Rough figures, taken from calculations and perturbed at random

Calculations on the C_N substitutional defect immediately neighbouring the Al-on-B substitution in h-BN with approximate HSE06 yield a binding energy (positive if they attract) (between neutral defects) of 0.09 eV.

Calculations on a nearest-neighbor pair of Cl in place of one C atom and Be substituting for Si in 4H-SiC (space group P63mc) with approximate HSE06 yield an energy released by the reaction Be_Si(-2) + Cl_C(+1) → Be_Si–Cl_C(-1) of 2.94 eV.

With approximate HSE06, we obtain for a vacancy of N next to interstitial H in wurtzite AlN (remark: the atom fills the vacancy) a fixed-charge binding energy for v_N(+1) + H_i(+1) → v_N–H_i(+2) of 1.18 eV.

Calculations on the Be_Ga substitutional defect and Ga occupying one As site side by side in zinc-blende GaAs with approximate HSE06 yield a binding energy of the pair in charge state 0 of 0.61 eV.

Calculations on a complex of Ti substituting for Zr and a V_O vacancy in m-ZrO2 with approximate HSE06 yield a neutral complex dissociation energy of 0.93 eV.

With approximate HSE06, we obtain for a complex of C at an O site and Ti substituting for Hf in Hf0.5Zr0.5O2 in hafnia's polar orthorhombic form, with Hf and Zr in alternate (001) planes a neutral complex dissociation energy of 1.55 eV.

Calculations on Al at a site normally held by Sc immediately neighbouring Mg substituting for Sc in bixbyite Sc2O3 with approximate HSE06 yield an equilibrium binding energy at mid-gap of -0.17 eV.

With approximate HSE06, we obtain for the nearest-neighbour configuration of Ge substituting for Si and the F interstitial in α-quartz SiO2 (remark: Ge_Si–F_i can rearrange into a lower defect; F_i can rearrange into a lower defect) a binding energy with pair and constituents neutral of 0.25 eV.

Calculations on Ge on the Y sublattice adjacent to interstitial H in bixbyite Y2O3 with approximate HSE06 yield a binding energy (positive if they attract) (Ge_Y(+1) + H_i(-1) → Ge_Y–H_i(0)) of 1.05 eV.

With approximate HSE06, we obtain for Nb substituting for Ti next to one La atom in place of a host Sr atom in tetragonal SrTiO3 (remark: sensitive to the host's soft mode; the perfect host can distort, which the reference lacks) a Fermi-level-dependent binding energy at the conduction band's bottom of -0.14 eV.

Calculations on the H_i-H_i complex in zincite (ZnO) with approximate HSE06 yield a reaction energy gain for H_i(+1) + H_i(+1) + 2 e⁻ → H_i–H_i(0) of 0.31 eV.

Calculations on a Cl interstitial beside a Ge_Si substitution in silicon with approximate HSE06 yield a binding energy (positive if they attract) (Ge_Si(0) + Cl_i(+1) → Ge_Si–Cl_i(+1)) of -0.35 eV.

Calculations on a complex of a Cd_Ga substitution and Mn at a Ga site in wurtzite GaN with approximate HSE06 yield an association energy for Cd_Ga(0) + Mn_Ga(+1) → Cd_Ga–Mn_Ga(+1) of 0.85 eV.

With approximate HSE06, we obtain for the first-neighbour pair formed by one B atom in place of a host C atom and interstitial H in C (space group Fd-3m) a complex binding energy for total charge 0 of 2.6 eV.

With approximate HSE06, we obtain for a C_N substitution paired with C substituting for N in β-Si3N4 a binding energy with the Fermi level at the valence band's top of -0.24 eV.

Calculations on nitrogen in place of one phosphorus atom paired with a V_P vacancy in zinc-blende GaP with approximate HSE06 (remark: N_P–v_P(-3) can rearrange into a lower defect; N_P–v_P can rearrange into a lower defect; v_P(-3) can rearrange into a lower defect; v_P can rearrange into a lower defect; a lower state of v_P(-3) may be missing) yield a fixed-charge binding energy (q = -3) of 0.44 eV.

Calculations on scandium on the cerium site paired with a vacancy on the oxygen site in ceria (CeO2) with approximate HSE06 (remark: a lower state of Sc_Ce–v_O(0) may be missing; a lower state of v_O(+1) may be missing) yield a binding energy (positive if they attract) (Sc_Ce(-1) + v_O(+1) → Sc_Ce–v_O(0)) of 0.76 eV.

Calculations on Hf on the Al sublattice paired with one Mg atom in place of a host Al atom at nearest-neighbour distance in α-Al2O3 with approximate HSE06 yield a binding energy (positive if they attract) (Hf_Al(+1) + Mg_Al(0) → Hf_Al–Mg_Al(+1)) of 0.41 eV.

Calculations on S on O's site next to W on Hf's site in m-HfO2 with approximate HSE06 (remark: S_O–W_Hf(+6) may not be converged; the host may rearrange around S_O–W_Hf(+6); a level of S_O–W_Hf may be missing) yield a stabilization energy of the pair in S_O(+4) + W_Hf(+2) → S_O–W_Hf(+6) of -1.62 eV.

With approximate HSE06, we obtain for Si on Ga's site next to a vacancy of In in crystalline InGaZnO4, with Ga and Zn ordered in rows (remark: Si_Ga–v_In(+2) can rearrange into a lower defect; the host may rearrange around Si_Ga–v_In(+2); a lower state of Si_Ga–v_In(+2) may be missing; Si_Ga–v_In can rearrange into a lower defect; the host may rearrange around v_In(0)) a fixed-charge binding energy (q = +2) of 0.33 eV.

With approximate HSE06, we obtain for the first-neighbour pair formed by Cl substituting for S and Nb at a site normally held by Mo in 2H-MoS2 a binding energy when E_F lies at the conduction band's bottom of 0.07 eV.

Calculations on a Mg atom occupying a Ga site beside Cl replacing an O atom in monoclinic Ga2O3 with approximate HSE06 yield a binding energy for Cl_O(+1) + Mg_Ga(0) → Cl_O–Mg_Ga(+1) of 0.53 eV.

With approximate HSE06, we obtain for the 1NN complex of one H atom in an interstitial position with Na on the Ca sublattice in fluorite CaF2 a binding energy (attraction positive) for Na_Ca(-1) + H_i(-1) → Na_Ca–H_i(-2) of 0.27 eV.

Calculations on the nearest-neighbour pair of a single As vacancy and Be occupying one Ga site in CuAu-I ordered InGaAs2 (space group P-4m2) (an ordered alloy) with approximate HSE06 yield a binding energy (attraction positive) for Be_Ga(-1) + v_As(+1) + 2 h⁺ → Be_Ga–v_As(+2) of 0.24 eV.

With approximate HSE06, we obtain for the nearest-neighbour pair of N occupying one O site and interstitial H in anatase TiO2 (remark: the host may rearrange around N_O–H_i(+8); N_O–H_i(+8) may not be converged; the host may rearrange around N_O(+7); N_O(+7) may not be converged) a stabilization energy of the pair in N_O(+7) + H_i(+1) → N_O–H_i(+8) of -0.53 eV.

With approximate HSE06, we obtain for a complex of In in place of one Zn atom and substitutional Li on the Zn sublattice in zinc-blende ZnSe an energy lowering upon pairing, In_Zn(+1) + Li_Zn(-1) → In_Zn–Li_Zn(0) of 0.08 eV.

With approximate HSE06, we obtain for Cl on S's site next to N on S's site in 2H-WS2 (space group P63/mmc) a binding energy for all-neutral constituents of 1.86 eV.

Calculations on substitutional As on the Ge sublattice beside Al on the Ge site in rutile GeO2 with approximate HSE06 yield a pair binding energy (Al_Ge(-1) + As_Ge(+1) → Al_Ge–As_Ge(0)) of 0.1 eV.

With approximate HSE06, we obtain for the nearest-neighbour configuration of an interstitial H atom and Y at a site normally held by Sn in litharge-type SnO a neutral-state association energy of 1.41 eV.

With approximate HSE06, we obtain for a vacant In site next to a vacant P site in zinc-blende InP (remark: v_In(0) can rearrange into a lower defect; the host may rearrange around v_In(0); v_In can rearrange into a lower defect) a fixed-charge binding energy (q = +1) of 1.8 eV.

Calculations on B on Ge's site next to B on Si's site in zinc-blende SiGe (an ordered alloy) with approximate HSE06 (remark: B_Si(-1) can rearrange into a lower defect) yield a charge-neutral pair binding energy of -1.04 eV.

Calculations on O replacing a N atom paired with the N vacancy in Si2N2O (space group Cmc21) with approximate HSE06 (remark: v_N can rearrange into a lower defect) yield a fixed-charge binding energy (q = -2) of 1.02 eV.